Surrogate-model predictions

Formula & Space group & System & Functional & Binding energy (positive if they attract) (between neutral defects) [eV] \\
\hline
β-Si$_3$N$_4$ & P6$_3$/m, #176 & $\mathrm{O_{N}}$-$\mathrm{Nb_{Si}}$ associate & ML-predicted HSE06 & 1.75 \\